Neural-network predictions for possibly hypothetical materials (not simulated directly).

When interstitial Ta diffusion in FeScTaO5 (Cc) (ion charge: 1, path: the easiest) is calculated with ML-r2SCAN+U on a learned potential's paths, the barrier height for migration is 1.82 eV.

We ran ML-r2SCAN+rVV10 on Cs2CeY2S6 (C2/m) and found that its effective hole mass is 1.71 m_0.

When SiTaLaOx glass (Si:Ta:La = 59:32:9) is calculated with ML-DFT (r2SCAN) (remark: a learned potential made the glass), the form. energy is -3.00 eV/atom.

When Ti3Nb2B3Mo12Ir3 (Pnma) is calculated with ML-DFT (r2SCAN), the predicted band-gap energy is 0.00 eV.

We ran ML-DFT (r2SCAN) on HfCuGa2 (Cmcm) and found that its enthalpy of formation is -0.38 eV/atom.

We ran ML-r2SCAN+rVV10 on a Pm-3m CoGa (110)/Fm-3m CrN (100) stack (remark: this method failed a lab check) and found that its work of interfacial separation is 1.92 J/m².

When a Cu (111) contact to 1L-InSe is calculated with ML-r2SCAN+rVV10 with HSE06 band edges (remark: this method failed a lab check), the ΦBn is 0.23 eV.

When a Mg2AlTaN4(010) slab (Pmn2_1) is calculated with an ML model of the study of adsorption in HSE06 (starting from r2SCAN's structures), the E_ads of CO (HSE06) is -0.71 eV.

We ran ML-DFT (r2SCAN) on RhZrSb (Pnma) and found that its modulus of elasticity in shear is 61 GPa.

We ran ML-r2SCAN+rVV10 on a CsPO2S(103) slab (P-1) (from the bulk band edges) and found that its ionisation energy is 6.10 eV.

We ran ML-DFT (r2SCAN) on Co–Y glass (91 at.% Co and 9 at.% Y) (remark: a learned potential made the glass) and found that its energy of formation from the elements is 0.05 eV/atom.

We ran ML-DFT (r2SCAN) on Fe–Co–B glass (55 at.% Fe, 27 at.% Co and 18 at.% B) (remark: a learned potential made the glass; the modulus is about 15% above a fully relaxed glass's) and found that its Young modulus is 173 GPa.